At the ML-DFT (r2SCAN) level, Ni3Cr6Tb2B7 in No. 87 (remark: 4f levels left out) shows a predicted band-gap energy of 0.00 eV.
According to ML-DFT (r2SCAN), Ba7AlInSe3O19 in P422 has a predicted band-gap energy of 1.74 eV.
At the ML-r²SCAN+rVV10 level, ordered K0.5Li0.5BaAgTe3 in No. 59 shows a predicted band-gap energy of 0.00 eV.
At the ML-DFT (r2SCAN) level, Co3Ca4C5 in No. 2 shows a predicted band-gap energy of 0.00 eV.
At the ML-DFT (r2SCAN) level, CoRhSrSi2 in No. 119 shows a predicted band-gap energy of 0.00 eV.
At the ML-r²SCAN+rVV10 level, Sn21AgLa7Sr in No. 194 shows a predicted band-gap energy of 0.00 eV.
According to ML-r²SCAN+rVV10, Zn3PH3 in Pmm2 has a predicted band-gap energy of 1.59 eV.
At the ML-r²SCAN+rVV10 level, Co23Lu6 in No. 225 shows a predicted band-gap energy of 0.00 eV.
According to ML-DFT (r2SCAN), CuTiTaO5 in P21 has a predicted band-gap energy of 1.31 eV.
According to ML-r²SCAN+rVV10, Ga2CaGe2O8 in No. 2 has a predicted band-gap energy of 3.82 eV.
According to ML-r²SCAN+rVV10, CuRbTe2P3Se3 in No. 4 has a predicted band-gap energy of 0.81 eV.
According to ML-DFT (r2SCAN), Pd6ZnIn2 in P-62m has a predicted band-gap energy of 0.00 eV.
At the ML-DFT (r2SCAN) level, Fe4La12P3S3N2 in No. 12 shows a predicted band-gap energy of 0.00 eV.
According to ML-r²SCAN+rVV10, C14H12S5 in No. 2 has a predicted band-gap energy of 1.53 eV.
At the ML-DFT (r2SCAN) level, Rh5Pt2 in C2/m shows a predicted band-gap energy of 0.00 eV.
At the ML-DFT (r2SCAN) level, In2AgCu in No. 10 shows a predicted band-gap energy of 0.00 eV.